Rough figures, taken from calculations and perturbed at random

approximate HSE06 predicts that N on interstitial sites in the -1 charge state in zinc-blende GaP has a migration energy (in all three dimensions) of 1.49 eV.
approximate HSE06 gives the N interstitial in the 0 charge state in WSe2 [P63/mmc] (bulk 2H, unpaired electrons: 1) a migration barrier (within the (0 0 1) plane) of 2.17 eV.
approximate HSE06 predicts that Ta on interstitial sites carrying total charge +5 in quartz-type GeO2 (remark: r2SCAN's barrier changed by +0.38 eV from the smaller supercell to the larger, so it may not be converged in the cell's size) has a migration enthalpy (in all three dimensions) of 1.62 eV.
approximate HSE06 predicts that vanadium migration by the interstitial mechanism in Sc2O3 [Ia-3] (bixbyite, charge +2, unpaired electrons: 3) has a migration barrier for 3D diffusion of 2.39 eV.